Machine-learning estimates, not calculations

Within ML-predicted r2SCAN+rVV10, V3Sb(111) on Ag(100) is found to have a separation work of 2.4 J/m^2.

Within ML-predicted r2SCAN+rVV10, BeS(110) on rhombohedral BaTiO3(11-20) is found to have a separation work of 1.2 J/m^2.

V3Sb(100) on PtTe2(0001) was studied in ML-predicted r2SCAN+rVV10, where its separation work equals 2 J/m^2.

VB(010) on LaCuOSe(100) was studied in ML-predicted r2SCAN+rVV10 (remark: this method failed a lab check: work of separation), where its separation work equals 2.1 J/m^2.

Within ML-predicted r2SCAN+rVV10, LaSb(100) on ZnAs(100) (remark: this method failed a lab check: work of separation) is found to have a separation work of 0.7 J/m^2.

TaP(001) on Zr2InN(0001) was studied in ML-predicted r2SCAN+rVV10, where its separation work equals 4.4 J/m^2.

CoAl(110)/Li2O(111) (antifluorite type) was studied in ML-predicted r2SCAN+rVV10 (remark: this method failed a lab check: a work of adhesion's change between two substrates), where its ideal work of separation (W_sep) equals 0.6 J/m^2.

BaAg5(11-21) on PrMg2(111) was studied in ML-predicted r2SCAN+rVV10, where its separation work equals 1.7 J/m^2.

Within ML-predicted r2SCAN+rVV10, CsCl(100) on SrO(100) is found to have a separation work of 0.3 J/m^2.

Within ML-predicted r2SCAN+rVV10, Co(0001)/ReO3(110) (rhenium trioxide type) (remark: this method has passed no lab check, and failed one on pairs that react) is found to have an ideal work of separation (W_sep) of 1.5 J/m^2.

Within ML-predicted r2SCAN+rVV10, P-6m2 TaN(11-20) on Pnnm OsSb2(010) (remark: this method failed a lab check: work of separation) is found to have a separation work of 2.2 J/m^2.

Within ML-predicted r2SCAN+rVV10, In(101) on Ca(100) is found to have a separation work of 1.5 J/m^2.

Within ML-predicted r2SCAN+rVV10, tetragonal GeO2(100) on Rh2S3(001) is found to have a separation work of 0.6 J/m^2.

Within ML-predicted r2SCAN+rVV10, Fm-3m RbBr(100) on Pnma BaCl2(100) is found to have a separation work of 0.3 J/m^2.

Within ML-predicted r2SCAN+rVV10, Ru(0001)/Al-terminated Nb2AlC(0001) (211 MAX type) (remark: this method has passed no lab check, and failed one on pairs that react) is found to have an ideal work of separation (W_sep) of 4.8 J/m^2.

Within ML-predicted r2SCAN+rVV10, LaB6(111) on Sb(0001) is found to have a separation work of 0.6 J/m^2.